Surrogate-model predictions

Crystal  Method  Remark  W$_{sep}$ [J/m^2]
cubic Fe(110)/hexagonal Nb$_{3}$Se$_{4}$(10-10)  ML-predicted r2SCAN+rVV10  -  1.99
Imma BaAg2(011) on P4/nmm HfSiS(001)  ML-predicted r2SCAN+rVV10  -  0.81
P4/mmm MnAl(001) on I41/amd BaCu2O2(001)  ML-predicted r2SCAN+rVV10  this method failed a lab check: work of separation  1.92
hexagonal NdGa$_{2}$(0001)/cubic NbN(100)  ML-predicted r2SCAN+rVV10  -  1.97
tetragonal Nb$_{21}$S$_{8}$(100)/cubic V$_{3}$Ge(100)  ML-predicted r2SCAN+rVV10  -  3.75
rock-salt TmN(100)/orthorhombic FeP$_{2}$(010)  ML-predicted r2SCAN+rVV10  -  1.31
TiSi$_{2}$(010) [Cmcm]/cubic Pd$_{3}$Sn(100)  ML-predicted r2SCAN+rVV10  -  4.15
fcc Cu(110)/D03 LaMg$_{3}$(110)  ML-predicted r2SCAN+rVV10  -  2.45
hexagonal LaZn$_{5}$(0001)/hexagonal Ta$_{2}$AlC(0001)  ML-predicted r2SCAN+rVV10  -  4.36
Fm-3m ErSb(100) on P-3m1 ZrS2(0001)  ML-predicted r2SCAN+rVV10  this method failed a lab check: work of separation  0.6
orthorhombic NbB(111)/bcc K(110)  ML-predicted r2SCAN+rVV10  -  1
I4/m Hf5Te4(100) on P63/mmc AuSn(0001)  ML-predicted r2SCAN+rVV10  -  1.63